# Learned estimates of DFT results for materials that may not exist

According to ML-r²SCAN+U+rVV10, RaNiCl5 (space group Immm) has an effective mass (holes) of 0.93 m0.

According to ML-DFT (r2SCAN), rhombohedral double perovskite Ba$_2$BiSbO$_6$ has an effective mass (holes) of 0.71 m0.

According to ML-r²SCAN+U+rVV10, TlMoH$_2$Cl$_8$ (space group P$\bar{1}$, No. 2) has an effective mass (holes) of 3.4 m0.

At the ML-r²SCAN+rVV10, averaged at 300 K level, C$_7$H$_{12}$ClO$_6$P (space group P$\bar{1}$, No. 2) shows an average effective mass of holes of 11.5 m0.

At the ML-r²SCAN+rVV10 level, InSnBiPtF$_{13}$ (space group P$\bar{3}$1c, No. 163) shows an effective mass (holes) of 16.7 m0.

According to ML-DFT (r2SCAN), BaCaAs$_2$O$_7$ (space group P$\bar{1}$, No. 2) has an effective mass (holes) of 10.9 m0.

According to ML-r²SCAN+rVV10, C$_{10}$H$_9$ClN$_4$OS (space group P$\bar{1}$, No. 2) has an effective mass (holes) of 8.2 m0.

According to ML-DFT (r2SCAN), MgZr(AsO4)2 (space group C2/m) has an effective mass (holes) of 2.68 m0.

At the ML-DFT (r2SCAN) level, LuY7O12 (space group P21) shows an effective mass (holes) of 6.1 m0.

According to ML-r²SCAN+rVV10, NbHSe$_2$ (space group C2, No. 5) has an effective mass (holes) of 0.99 m0.

At the ML-DFT (r2SCAN) level, Sr$_2$CuO$_2$Cl (space group R$\bar{3}$m, No. 166) shows an effective mass (holes) of 22.0 m0.

According to ML-r²SCAN+U+rVV10, Ni7Bi10O18Br8 (space group P-1) has an effective mass (holes) of 4.0 m0.

At the ML-r²SCAN+U level, PdCr$_2$F$_8$ (space group P$\bar{1}$, No. 2) shows an effective mass (holes) of 8.2 m0.

At the ML-r²SCAN+rVV10 level, Ge$_4$SeS$_3$ (space group Pm, No. 6) shows an effective mass (holes) of 0.61 m0.

According to ML-r²SCAN+rVV10, CdPoS$_3$ (space group Pna2$_1$, No. 33) has an effective mass (holes) of 1.38 m0.

According to ML-r²SCAN+U, CoCr$_2$F$_9$ (space group C2/m, No. 12) has an effective mass (holes) of 12.4 m0.

At the ML-DFT (r2SCAN) level, CuPt(BO3)2 (space group R-3) shows an effective mass (holes) of 3.18 m0.

At the ML-r²SCAN+rVV10 level, Ca$_4$MgZnSi$_4$O$_{14}$ (space group P$\bar{4}$2$_1$m, No. 113) shows an effective mass (holes) of 5.7 m0.

At the ML-r²SCAN+U level, Co$_2$V$_3$Te(PO$_4$)$_6$ (space group P1, No. 1) shows an effective mass (holes) of 22.6 m0.

According to ML-r²SCAN+U, CrHfTaO$_6$ (space group C2, No. 5) has an effective mass (holes) of 7.9 m0.

According to ML-r²SCAN+rVV10, BaVP$_2$F$_{17}$ (space group C2, No. 5) has an effective mass (holes) of 26.9 m0.

At the ML-r²SCAN+rVV10 level, CdCeAg2Cl8 (space group P2/m) shows an effective mass (holes) of 2.96 m0.

At the ML-r²SCAN+rVV10 level, C$_{24}$H$_{12}$I$_4$N$_2$ (space group P$\bar{1}$, No. 2) shows an effective mass (holes) of 2.66 m0.

According to ML-DFT (r2SCAN), CaCu2SnSe4 (space group I-4) has an effective mass (holes) of 1.36 m0.